Estimates for ideal, clean interfaces

* Pnma Cr3C2(001) on Pm-3m ScPt3(111): estimated r2SCAN+rVV10 work per unit area to separate the interface into two free surfaces 4 J/m2
* VNi3 (112)/SrO2 (001) interface: estimated r2SCAN+rVV10 (remark: this method failed a lab check: work of separation) work per unit area to separate the interface into two free surfaces 4.19 J/m2
* Pm-3m ScPt(110) on Pm-3n V3Ge(110): estimated r2SCAN+rVV10 work per unit area to separate the interface into two free surfaces 3.83 J/m2
* Ra (110)/Yb (100) interface: estimated r2SCAN+rVV10 work per unit area to separate the interface into two free surfaces 0.9 J/m2